ML-r²SCAN predicts that HfThBa2O6 [No. 87] (evaluated at temperature T = 300 K) has a v_median of heat-carrying phonons of 2.23 km s⁻¹.
ML-r²SCAN predicts that Sn5Ba3 [No. 194] has a dip position in the reflection spectrum of 538 nm.
ML-r²SCAN+rVV10 gives CsV3P2Pb2AuS6 [No. 65] a largest gap in the phonon spectrum of 41 cm⁻¹.
ML-r²SCAN gives Ag3CuSc3LuS8 [No. 156] a piezoelectric voltage constant g33 maximized over crystal orientation of 40 mV m/N.
ML-r²SCAN predicts that SnIn5La6 [No. 99] has a reflectivity at 550 nm of 59.4 %.
ML-r²SCAN gives CuCoTh2N4 [No. 38] a reflectivity at 633 nm of 31.0 %.
ML-r²SCAN+rVV10 shifted to the HSE06 gap gives Ag4YLa3S8 [No. 13] a 589 nm birefringence of 0.106.
ML-r²SCAN gives Al2Rh4NiCu [No. 123] a magnetisation μ0M of 0.301 T.
ML-r²SCAN gives CrTa2Si6 [No. 2] a maximum local magnetic moment of 1.61 μB.
ML-r²SCAN predicts that Sn2In2Sr3SiO12 [No. 142] has a SOC-corrected formation energy of -2.52 eV/atom.
ML-r²SCAN+U predicts that MnMgP2O7 [No. 5] has a pressure coefficient of the band gap dE_g/dP of 7 meV/GPa.
ML-r²SCAN predicts that Bi3Sb5O12 [No. 217] has a vibrational Helmholtz energy A_vib at 200 K of 33.1 meV per atom.
ML-r²SCAN+rVV10 and r²SCAN predicts that GaI3 [C2/m] has a highest polar longitudinal optical phonon frequency of 256 cm⁻¹.
ML-r²SCAN+U shifted to the HSE06 gap gives MoCr2LuY2O12 [No. 2] a threshold energy for direct absorption of 10 per micrometer of 2.52 eV.
ML-r²SCAN gives Pd9SbSi2 [No. 123] an electronic density of states at the Fermi level N(EF) of 0.344 per eV per atom.
ML-r²SCAN gives Ga3V2 [No. 139] an elastic stiffness constant C33 of 186 GPa.
ML-r²SCAN predicts that LiAgZnGeO4 [Pc] has a highest polar longitudinal optical phonon frequency of 803 cm⁻¹.
ML-r²SCAN gives NiCo9W2 [No. 11] a SOC-corrected formation energy of 0.11 eV/atom.
ML-r²SCAN+rVV10 shifted to the HSE06 gap predicts that C6H10N2O4 [No. 72] has a threshold energy for direct absorption of 10 per micrometer of 4.64 eV.
ML-r²SCAN gives AlZr2Ni2 [No. 166] a maximum local magnetic moment of 0.156 μB.
ML-r²SCAN gives KTa2As2OsO14 [No. 1] a me* along c of 4.5 m_0.
ML-r²SCAN predicts that Au4IrMo3Ti5Y4 [No. 139] has an elastic stiffness constant C13 of 92 GPa.
ML-r²SCAN gives Dy2Si3GeRh4 [No. 216] a Poisson ratio of 0.324.
ML-r²SCAN+rVV10 predicts that InSi [No. 186] has a fraction of daylight transmitted by a 10-nm-thick film of 23.7 %.